crystal	symmetry	theory	Debye temperature of the mean phonon frequency [K]
MoTiNb2O10 (molybdenum titanium niobium oxide)	No. 70	ML-r2SCAN	737
Ba2InFeCuS5	No. 14	ML-r2SCAN	315
AgAs5S8	F-43m	ML-r2SCAN	337
SbZr4O9	No. 1	ML-r2SCAN	652
EuBeAsF	P4/nmm	ML-r2SCAN	451
MoSb (molybdenum antimonide)	No. 109	ML-r2SCAN	319
HoSn2VO6	P1	ML-r²SCAN+U	606
BaZr4(VO4)6	No. 148	ML-r2SCAN	749
Nd2AlSe3N	No. 107	ML-r2SCAN	380
Mg5N6 (magnesium nitride)	No. 193	ML-r2SCAN	815
ScNi3Si2 (scandium nickel silicide)	No. 12	ML-r2SCAN	466
Am2Ta2O7Pa2	No. 12	ML-r2SCAN	513